Estimated by a model fitted to DFT

tetragonal SrGa4(112)/cubic CdSe(100); ML-estimated r2SCAN+rVV10 (remark: this method failed a lab check: work of separation); ideal work of separation: 1 J/m2
face-centered cubic Pb(110)/TiSi2(010) (Fddd); ML-estimated r2SCAN+rVV10; ideal work of separation: 1.5 J/m2
cubic Sc3InN(110)/cubic ZrN(100); ML-estimated r2SCAN+rVV10; ideal work of separation: 1.8 J/m2
Pt(001) on Ni2Si(100) (Co2Si structure); ML-estimated r2SCAN+rVV10 (remark: this method has passed no lab check, and failed one on pairs that react); ideal work of separation: 4.1 J/m2
cubic LaSe(100)/cubic Mg2Si(110); ML-estimated r2SCAN+rVV10 (remark: this method failed a lab check: work of separation); ideal work of separation: 1.2 J/m2
Pm-3m ScRh3(100) on Pnma BiCuS2(001); ML-estimated r2SCAN+rVV10 (remark: this method failed a lab check: work of separation); ideal work of separation: 2.3 J/m2
P213 RuSi(100) on R-3m CuGaO2(01-12); ML-estimated r2SCAN+rVV10; ideal work of separation: 1.4 J/m2
tetragonal Sr2Nb5O9(001)/face-centered cubic Pt(111); ML-estimated r2SCAN+rVV10; ideal work of separation: 2.5 J/m2